Predictions of a model fitted to DFT for materials that may not exist (not calculations)

We ran ML-r²SCAN+rVV10 on the CdSO3(H2O) homobilayer (remark: this method failed a lab check) and found that its ideal work of separation is 0.35 J m⁻².

We ran ML-r²SCAN+rVV10 on the TaOBr2 homobilayer (remark: this method failed a lab check) and found that its ideal work of separation is 0.23 J m⁻².

We ran ML-r²SCAN+rVV10 on the ThLaTe6 homobilayer (remark: this method failed a lab check) and found that its ideal work of separation is 0.36 J m⁻².

We ran ML-r²SCAN+rVV10 on the VNi2Cl2 homobilayer (remark: this method failed a lab check) and found that its ideal work of separation is 0.29 J m⁻².

We ran ML-r²SCAN+rVV10 on the As2VO5(OH) homobilayer (remark: this method failed a lab check) and found that its ideal work of separation is 0.37 J m⁻².

We ran ML-r²SCAN+rVV10 on the Sb2TeS2 homobilayer (remark: this method failed a lab check) and found that its ideal work of separation is 0.30 J m⁻².

When the Cu3Te2O6Br2 homobilayer is calculated with ML-r²SCAN+rVV10 (remark: this method failed a lab check), the ideal work of separation is 0.27 J m⁻².

When the SiN2 homobilayer is calculated with ML-r²SCAN+rVV10 (remark: this method failed a lab check), the ideal work of separation is 0.41 J m⁻².

When bilayer BaSbTe2F is calculated with ML-r²SCAN+rVV10 (remark: this method failed a lab check), the ideal work of separation is 0.32 J m⁻².

We ran ML-r²SCAN+rVV10 on the Sb2S2O homobilayer (remark: this method failed a lab check) and found that its ideal work of separation is 0.35 J m⁻².

We ran ML-r²SCAN+rVV10 on the VAgGa2S6 homobilayer (remark: this method failed a lab check) and found that its ideal work of separation is 0.28 J m⁻².

When the LaCuAs2Se6 homobilayer is calculated with ML-r²SCAN+rVV10 (remark: this method failed a lab check), the ideal work of separation is 0.30 J m⁻².